Surrogate-model predictions

| Crystal | Space group | System | Theory | Migration barrier [eV] |
|---|---|---|---|---|
| cuprite Cu2O | - | interstitial Mn atom with charge 0 | ML-r2SCAN | 0.49 |
| Ga2O3 | C2/m | diffusing Zn interstitials with charge 0, β-phase | ML-r2SCAN | 0.43 |